According to ML-r2SCAN, amorphous Ge30As11Sb5Te54 (remark: a learned potential made the glass) has a static dielectric constant of 27.
According to ML-r2SCAN, Rh2Sb on Ge(110) has an interface energy of 0.0 J/m².
According to ML-r²SCAN+rVV10, 60.3In₂O₃–34.7TiO₂–5Ta₂O₅ glass (mol%) (remark: a learned potential made the glass) has a Young's modulus of 109 GPa.
At the ML-r2SCAN level, the (103̄) facet of BaCu₃PdTe₂ (P2₁/m) shows a work function of 3.8 eV.